Estimates, from a fitted model

Columns: ML-estimated band gap E_g [electronvolts]; ML-estimated Debye temperature [K]; ML-estimated highest zone-center phonon frequency [cm⁻¹]
I₄SbScTe = 1.31 131 236
Cd₀.₈In₂.₁Cu₀.₀₁Ag₀.₀₉Te₄ = 0.99 162 182
Pb₀.₉₁Sr₀.₀₉S = 0.84 200 140
CaBr₁.₈Cl₀.₂ = 6.51 183 231
Ba2TiAg2Zn2Se7 = 1.42 203 294
GdFe₀.₉₅Cr₀.₀₅O₃ = 2.15 471 650
B₃KO₇Sn = 4.60 445 1426
Ag₆FO₅P = 2.23 187 863